{"compound": "AgNbO3–PbSnO3 heterointerface grown on Sr0.5Pb0.5Zr0.25Sn0.75O3(001)", "method": "an ML model of a dielectric-dependent hybrid + spin-orbit coupling", "remark": "this method failed a lab check", "valence band offset of AgNbO3 with respect to PbSnO3 [eV]": 0.22}
{"compound": "β-(AlxGa1−x)2O3 (x = 0.25)–β-AlxIn1−xGaO3 (x = 0.75) heterointerface grown on β-Al0.5Ga1.5O3(001)", "method": "an ML model of a dielectric-dependent hybrid + spin-orbit coupling", "remark": "this method failed a lab check", "valence band offset of β-Al0.5Ga1.5O3 with respect to β-Al0.75In0.25GaO3 [eV]": 0.02}
{"compound": "BaxSr1−xZrO3 (x = 0.5)–LaxBi1−xInO3 (x = 0.5) heterointerface grown on BaZr0.75Sn0.25O3(001)", "method": "an ML model of a dielectric-dependent hybrid + spin-orbit coupling", "remark": "this method failed a lab check", "valence band offset of Ba0.5Sr0.5ZrO3 with respect to La0.5Bi0.5InO3 [eV]": -0.96}
{"compound": "SrxPb1−xHfO3 (x = 0.5)–BaxCa1−xSnO3 (x = 0.5) heterointerface grown on LaGaO3(001)", "method": "an ML model of a dielectric-dependent hybrid + spin-orbit coupling", "remark": "this method failed a lab check", "valence band offset of Sr0.5Pb0.5HfO3 with respect to Ba0.5Ca0.5SnO3 [eV]": 1.70}
{"compound": "SrHfO3/AgNbO3 on Ba0.5Pb0.5TiO3(001)", "method": "an ML model of a dielectric-dependent hybrid + spin-orbit coupling", "remark": "this method failed a lab check", "valence band offset of SrHfO3 with respect to AgNbO3 [eV]": -1.23}
{"compound": "β-AlInxGa1−xO3 (x = 0.5)–β-Al1.25In0.25Ga0.5O3 heterointerface grown on β-Ga2O3(010)", "method": "an ML model of a dielectric-dependent hybrid + spin-orbit coupling", "remark": "this method failed a lab check", "valence band offset of β-AlIn0.5Ga0.5O3 with respect to β-Al1.25In0.25Ga0.5O3 [eV]": 0.08}
{"compound": "CaHfO3/Na0.5Ag0.5SbO3 on SrTiO3(001)", "method": "an ML model of a dielectric-dependent hybrid + spin-orbit coupling", "remark": "this method failed a lab check", "valence band offset of CaHfO3 with respect to Na0.5Ag0.5SbO3 [eV]": -0.91}
{"compound": "LaxY1−xScO3 (x = 0.5)–YScxIn1−xO3 (x = 0.5) heterointerface grown on PrScO3(001)", "method": "an ML model of a dielectric-dependent hybrid + spin-orbit coupling", "remark": "this method failed a lab check", "valence band offset of La0.5Y0.5ScO3 with respect to YSc0.5In0.5O3 [eV]": 0.02}
{"compound": "SrSnO3–BaxSr1−xTiO3 (x = 0.5) heterointerface grown on SrTiO3(001)", "method": "an ML model of a dielectric-dependent hybrid + spin-orbit coupling", "remark": "this method failed a lab check", "valence band offset of SrSnO3 with respect to Ba0.5Sr0.5TiO3 [eV]": -1.07}
{"compound": "LaAl0.25Sc0.75O3/YLuO3 on PbSnO3(001)", "method": "an ML model of a dielectric-dependent hybrid + spin-orbit coupling", "remark": "this method failed a lab check", "valence band offset of LaAl0.25Sc0.75O3 with respect to YLuO3 [eV]": -0.35}
{"compound": "β-AlxIn1−xGaO3 (x = 0.5)–β-(AlxGa1−x)2O3 (x = 0.125) heterointerface grown on β-Al1.5In0.25Ga0.25O3(010)", "method": "an ML model of a dielectric-dependent hybrid + spin-orbit coupling", "remark": "this method failed a lab check", "valence band offset of β-Al0.5In0.5GaO3 with respect to β-Al0.25Ga1.75O3 [eV]": 0.25}
{"compound": "K0.5Ag0.5NbO3/LaAl0.25Lu0.75O3 on SmGaS3(001)", "method": "an ML model of a dielectric-dependent hybrid + spin-orbit coupling", "remark": "this method failed a lab check", "valence band offset of K0.5Ag0.5NbO3 with respect to LaAl0.25Lu0.75O3 [eV]": -0.17}
{"compound": "β-AlxIn1−xGaO3 (x = 0.5)–β-AlInxGa1−xO3 (x = 0.25) heterointerface grown on β-Al0.5Ga1.5O3(010)", "method": "an ML model of a dielectric-dependent hybrid + spin-orbit coupling", "remark": "this method failed a lab check", "valence band offset of β-Al0.5In0.5GaO3 with respect to β-AlIn0.25Ga0.75O3 [eV]": 0.32}
{"compound": "SrxCa1−xSnO3 (x = 0.5)–LaInxLu1−xO3 (x = 0.5) heterointerface grown on AgNbO3(001)", "method": "an ML model of a dielectric-dependent hybrid + spin-orbit coupling", "remark": "this method failed a lab check", "valence band offset of Sr0.5Ca0.5SnO3 with respect to LaIn0.5Lu0.5O3 [eV]": -1.23}
{"compound": "β-Ga2O3–β-(AlxGa1−x)2O3 (x = 0.75) heterointerface grown on β-Al1.5Ga0.5O3(−201)", "method": "an ML model of a dielectric-dependent hybrid + spin-orbit coupling", "remark": "this method failed a lab check", "valence band offset of β-Ga2O3 with respect to β-Al1.5Ga0.5O3 [eV]": 0.42}
{"compound": "SrZr0.75Hf0.25O3/KTaO3 on KTaO3(001)", "method": "an ML model of a dielectric-dependent hybrid + spin-orbit coupling", "remark": "this method failed a lab check", "valence band offset of SrZr0.75Hf0.25O3 with respect to KTaO3 [eV]": -0.23}
{"compound": "KxNa1−xTaO3 (x = 0.5)–AgTaxNb1−xO3 (x = 0.5) heterointerface grown on BiScO3(001)", "method": "an ML model of a dielectric-dependent hybrid + spin-orbit coupling", "remark": "this method failed a lab check", "valence band offset of K0.5Na0.5TaO3 with respect to AgTa0.5Nb0.5O3 [eV]": -0.68}
{"compound": "β-Al0.5In0.25Ga1.25O3–β-AlGaO3 heterointerface grown on β-Al0.5In0.25Ga1.25O3(001)", "method": "an ML model of a dielectric-dependent hybrid + spin-orbit coupling", "remark": "this method failed a lab check", "valence band offset of β-Al0.5In0.25Ga1.25O3 with respect to β-AlGaO3 [eV]": 0.17}
{"compound": "BaTixGe1−xO3 (x = 0.5)–La0.5Bi0.5Ga0.25Sc0.75O3 heterointerface grown on LaScO3(001)", "method": "an ML model of a dielectric-dependent hybrid + spin-orbit coupling", "remark": "this method failed a lab check", "valence band offset of BaTi0.5Ge0.5O3 with respect to La0.5Bi0.5Ga0.25Sc0.75O3 [eV]": -0.68}
{"compound": "β-Al0.5In0.25Ga1.25O3–β-(AlxIn1−x)2O3 (x = 0.75) heterointerface grown on β-Ga2O3(001)", "method": "an ML model of a dielectric-dependent hybrid + spin-orbit coupling", "remark": "this method failed a lab check", "valence band offset of β-Al0.5In0.25Ga1.25O3 with respect to β-Al1.5In0.5O3 [eV]": 0.34}
{"compound": "β-Al0.25In0.5Ga1.25O3–β-AlxIn1−xGaO3 (x = 0.5) heterointerface grown on β-Al1.25Ga0.75O3(001)", "method": "an ML model of a dielectric-dependent hybrid + spin-orbit coupling", "remark": "this method failed a lab check", "valence band offset of β-Al0.25In0.5Ga1.25O3 with respect to β-Al0.5In0.5GaO3 [eV]": -0.05}
{"compound": "β-AlGaO3–β-(AlxGa1−x)2O3 (x = 0.75) heterointerface grown on β-Ga2O3(001)", "method": "an ML model of a dielectric-dependent hybrid + spin-orbit coupling", "remark": "this method failed a lab check", "valence band offset of β-AlGaO3 with respect to β-Al1.5Ga0.5O3 [eV]": 0.17}
{"compound": "β-Al0.25In0.5Ga1.25O3–β-AlxIn1−xGaO3 (x = 0.75) heterointerface grown on β-Al0.5Ga1.5O3(−201)", "method": "an ML model of a dielectric-dependent hybrid + spin-orbit coupling", "remark": "this method failed a lab check", "valence band offset of β-Al0.25In0.5Ga1.25O3 with respect to β-Al0.75In0.25GaO3 [eV]": 0.34}
{"compound": "Sr0.5Pb0.5Zr0.75Ti0.25O3–KTaO3 heterointerface grown on BaZrO3(001)", "method": "an ML model of a dielectric-dependent hybrid + spin-orbit coupling", "remark": "this method failed a lab check", "valence band offset of Sr0.5Pb0.5Zr0.75Ti0.25O3 with respect to KTaO3 [eV]": 0.55}
{"compound": "β-AlInxGa1−xO3 (x = 0.5)–β-Al0.5In0.25Ga1.25O3 heterointerface grown on β-AlIn0.25Ga0.75O3(−201)", "method": "an ML model of a dielectric-dependent hybrid + spin-orbit coupling", "remark": "this method failed a lab check", "valence band offset of β-AlIn0.5Ga0.5O3 with respect to β-Al0.5In0.25Ga1.25O3 [eV]": 0.08}
{"compound": "LaInxLu1−xO3 (x = 0.25)–PbZrxGe1−xO3 (x = 0.25) heterointerface grown on LaScO3(001)", "method": "an ML model of a dielectric-dependent hybrid + spin-orbit coupling", "remark": "this method failed a lab check", "valence band offset of LaIn0.25Lu0.75O3 with respect to PbZr0.25Ge0.75O3 [eV]": -0.35}
{"compound": "KxAg1−xTaO3 (x = 0.5)–NaSbO3 heterointerface grown on NdGaO3(001)", "method": "an ML model of a dielectric-dependent hybrid + spin-orbit coupling", "remark": "this method failed a lab check", "valence band offset of K0.5Ag0.5TaO3 with respect to NaSbO3 [eV]": 1.27}
{"compound": "BiGaO3/PbHf0.25Ti0.75O3 on SrGeO3(001)", "method": "an ML model of a dielectric-dependent hybrid + spin-orbit coupling", "remark": "this method failed a lab check", "valence band offset of BiGaO3 with respect to PbHf0.25Ti0.75O3 [eV]": -0.14}
{"compound": "β-Al0.5In0.25Ga1.25O3–β-Al1.25In0.25Ga0.5O3 heterointerface grown on β-Al0.5In0.25Ga1.25O3(001)", "method": "an ML model of a dielectric-dependent hybrid + spin-orbit coupling", "remark": "this method failed a lab check", "valence band offset of β-Al0.5In0.25Ga1.25O3 with respect to β-Al1.25In0.25Ga0.5O3 [eV]": 0.29}
{"compound": "SrSnxTi1−xO3 (x = 0.25)–SrTiO3 heterointerface grown on AgTaO3(001)", "method": "an ML model of a dielectric-dependent hybrid + spin-orbit coupling", "remark": "this method failed a lab check", "valence band offset of SrSn0.25Ti0.75O3 with respect to SrTiO3 [eV]": -0.29}
{"compound": "BaSnO3/BaSn0.5Ge0.5O3 on BaSnO3(001)", "method": "an ML model of a dielectric-dependent hybrid + spin-orbit coupling", "remark": "this method failed a lab check", "valence band offset of BaSnO3 with respect to BaSn0.5Ge0.5O3 [eV]": -0.44}
{"compound": "KxNa1−xNbO3 (x = 0.5)–SrSnO3 heterointerface grown on PbTiO3(001)", "method": "an ML model of a dielectric-dependent hybrid + spin-orbit coupling", "remark": "this method failed a lab check", "valence band offset of K0.5Na0.5NbO3 with respect to SrSnO3 [eV]": 0.69}